Properties predicted by machine learning for possibly hypothetical materials.

compound & symmetry & system & method & remark & (0/−1) CTL above the VBM [eV] \\
\hline
CuTaF6 & I4/m & F vacancy & ML-HSE06 & further charges may be stable & 1.83 \\
NaAg2SbS4 & I-42m & S on Sb's site & ML-r2SCAN+rVV10 with HSE06 band edges & further charges may be stable & 0.88 \\
tetragonal BiCu2LaO2Se2 & P4mm & nitrogen incorporated on the selenium sublattice & ML-r2SCAN with HSE06 band edges & further charges may be stable & 0.33 \\
monoclinic BiGaSe & P21/c & carbon incorporated on the selenium sublattice & ML-r2SCAN with HSE06 band edges & further charges may be stable & 0.44 \\
cubic BiIn27P26 & F-43m & carbon incorporated on the phosphorus sublattice & ML-r2SCAN+rVV10 with HSE06 band edges & further charges may be stable & 0.03 \\
orthorhombic Pd3Se8Ta2 & Pbam & phosphorus incorporated on the selenium sublattice & ML-HSE06 & further charges may be stable & 0.48 \\
rhombohedral F6PtZn & R-3 & lithium incorporated on the zinc sublattice & ML-r2SCAN with HSE06 band edges & further charges may be stable & 1.28 \\
Mg2InPN4 & Pmn21 & Zn on In's site & ML-r2SCAN with HSE06 band edges & further charges may be stable & 0.85 \\